Surrogate-model predictions

At the estimated r2SCAN+rVV10 level, the cubic GaAs (110)/orthorhombic BiInO3 (100) interface shows a work of separation per unit area of 1.31 J m⁻². At the estimated r2SCAN+rVV10 level, C2/m Hf2Te(100) on P63/mmc Hf3Al3C5(0001) shows a work of separation per unit area of 1.99 J m⁻². At the estimated r2SCAN+rVV10 level, the trigonal Co2AlSi2 (0001)/sillenite-type Bi12SiO20 (110) interface (remark: this method failed a lab check: work of separation) shows a work of separation per unit area of 0.99 J m⁻². At the estimated r2SCAN+rVV10 level, the hexagonal YSi2 (10-10)/monoclinic HfTe3 (001) interface shows a work of separation per unit area of 0.52 J m⁻². According to estimated r2SCAN+rVV10, the hexagonal Al5C3N (0001)/trigonal Er2O2Se (0001) interface has a work of separation per unit area of 1.07 J m⁻². According to estimated r2SCAN+rVV10, the body-centered cubic Mo (100)/B1 NaH (100) interface (remark: this method failed a lab check: work of separation) has a work of separation per unit area of 1.24 J m⁻². At the estimated r2SCAN+rVV10 level, the cubic YIr2 (111)/rhombohedral MoS2 (0001) interface (remark: this method failed a lab check: work of separation) shows a work of separation per unit area of 1.89 J m⁻². At the estimated r2SCAN+rVV10 level, the hexagonal MgB2 (10-11)/orthorhombic LaYO3 (001) interface (remark: this method failed a lab check: work of separation) shows a work of separation per unit area of 1.76 J m⁻². According to estimated r2SCAN+rVV10, the cubic VN (100)/tetragonal WB (001) interface has a work of separation per unit area of 2.65 J m⁻². At the estimated r2SCAN+rVV10 level, the t-HfO2 (101)/hexagonal MnTe (0001) interface shows a work of separation per unit area of 0.36 J m⁻². According to estimated r2SCAN+rVV10, the hexagonal Hf2S (0001)/orthorhombic Pd2B (101) interface has a work of separation per unit area of 4.34 J m⁻². At the estimated r2SCAN+rVV10 level, the monoclinic Gd3BiO3 (20-1)/monoclinic As2Te3 (100) interface shows a work of separation per unit area of 1.2 J m⁻². At the estimated r2SCAN+rVV10 level, the TaN (11-20) (P-6m2)/rhombohedral Al6Ge5 (10-11) interface (remark: this method failed a lab check: work of separation) shows a work of separation per unit area of 3.25 J m⁻². According to estimated r2SCAN+rVV10, the full-Heusler Co2FeAl (100)/orthorhombic CaSO4 (001) interface (remark: this method failed a lab check: work of separation) has a work of separation per unit area of 0.6 J m⁻². At the estimated r2SCAN+rVV10 level, the interface between In (101) and aluminium diboride-structured YB2 (10−11) (remark: this method has passed no lab check, and failed one on pairs that react) shows an interface separation energy of 1.87 J m⁻². At the estimated r2SCAN+rVV10 level, the body-centered cubic V (100)/hexagonal CrSb (10-10) interface shows a work of separation per unit area of 3.02 J m⁻². According to estimated r2SCAN+rVV10, the hexagonal WC (11-20)/tetragonal Cu2CdSnS4 (103) interface (remark: this method failed a lab check: work of separation) has a work of separation per unit area of 2.54 J m⁻². According to estimated r2SCAN+rVV10, the tetragonal Ba2PbO4 (001)/orthorhombic BaZnF4 (010) interface has a work of separation per unit area of 0.76 J m⁻². At the estimated r2SCAN+rVV10 level, the face-centered cubic Au (111)/trigonal Sm2O2S (0001) interface (remark: this method failed a lab check: work of separation) shows a work of separation per unit area of 0.82 J m⁻². According to estimated r2SCAN+rVV10, the interface between La (111) and rock salt-structured VC (110) (remark: this method has passed no lab check, and failed one on pairs that react) has an interface separation energy of 3.84 J m⁻². According to estimated r2SCAN+rVV10, I4/mcm Co2B(101) on P63/mmc Zn(10-10) has a work of separation per unit area of 3.11 J m⁻². At the estimated r2SCAN+rVV10 level, P-6m2 ZrTe(10-11) on P2/c Lu2WO6(001) (remark: this method failed a lab check: work of separation) shows a work of separation per unit area of 2.23 J m⁻². At the estimated r2SCAN+rVV10 level, the tetragonal HfH2 (101)/tetragonal TiAl (001) interface shows a work of separation per unit area of 3.65 J m⁻². According to estimated r2SCAN+rVV10, the AlB2-type ThNi2 (0001)/hexagonal WC (10-10) interface has a work of separation per unit area of 4.53 J m⁻². At the estimated r2SCAN+rVV10 level, P213 CoSi(111) on R3m Sb2TeSe2(0001) (remark: this method failed a lab check: work of separation) shows a work of separation per unit area of 1.37 J m⁻². At the estimated r2SCAN+rVV10 level, the cubic CoSi2 (110)/MgCu2-type HfMo2 (110) interface shows a work of separation per unit area of 5.02 J m⁻². At the estimated r2SCAN+rVV10 level, the tetragonal Co2B (211)/rhombohedral KLaO2 (10-14) interface (remark: this method failed a lab check: work of separation) shows a work of separation per unit area of 1.02 J m⁻². According to estimated r2SCAN+rVV10, the tetragonal ZrSiS (001)/tetragonal FePt (001) interface has a work of separation per unit area of 2.07 J m⁻². At the estimated r2SCAN+rVV10 level, the rhombohedral La2GeI2 (0001)/trigonal CaZn2P2 (10-11) interface shows a work of separation per unit area of 0.27 J m⁻². At the estimated r2SCAN+rVV10 level, the hexagonal WB2 (0001)/cubic ZnS (110) interface (remark: this method failed a lab check: work of separation) shows a work of separation per unit area of 2.71 J m⁻². According to estimated r2SCAN+rVV10, Fm-3m Au(111) on Fm-3m Pt(111) has a work of separation per unit area of 2.96 J m⁻². At the estimated r2SCAN+rVV10 level, the tetragonal BaNb7O9 (001)/hexagonal WC (11-20) interface shows a work of separation per unit area of 1.79 J m⁻².